formula  symmetry  theory  remark  result
TaGe2(0001) with a Cu3Al(100) overlayer  -  ML-r2SCAN+rVV10  this method failed a lab check  work of interfacial separation 3.2 J m⁻²
Sn6Ge3S11  Pbam  ML-r2SCAN and r2SCAN+rVV10  -  clamped-ion dielectric permittivity ε(∞) 9
amorphous Ge42S15Sb10Se33  -  ML-r2SCAN+rVV10  a learned potential made the glass  density (d) 4.6 g cm⁻³
LaPd2P2  I4/mmm, tetragonal  ML-r²SCAN  without LO-TO splitting  highest-frequency Γ mode without LO–TO splitting 372 1/cm
Na on top of O-terminated diamond(110)  -  ML-r²SCAN  -  interfacial energy γ 0.2 J m⁻²
Ag2TeBr6  R-3, rhombohedral  ML-r2SCAN+rVV10  -  effective mass of holes 2.7 mₑ
amorphous Sn79Si14Ga7 oxide  -  ML-r2SCAN+rVV10  a learned potential made the glass  ΔE_form -1.9 eV atom⁻¹
La2Y4In6Co6Si3  P3m1, trigonal  ML-r²SCAN  -  ħω_p 1.8 eV
Ag6Ge4Si4BP13  I-4  ML-r²SCAN  -  bulk modulus B0 87 GPa
LaScO3/Y0.5Bi0.5Al0.25Lu0.75O3 on KTaO3(001)  -  an ML model of a dielectric-dependent hybrid+SOC  this method failed a lab check  VBM of the first layer relative to the second layer -1.1 eV
monolayer WSe2 on Ti(11-20)  -  ML-r2SCAN+rVV10 with HSE06 band edges  this method failed a lab check  n-type barrier height 0.7 eV
Ir(001)/Ti-terminated Ti2AlC(0001) (211 MAX type) interface  -  ML-r2SCAN+rVV10  this method failed a lab check  work of separation (WoS) 6.6 J m⁻²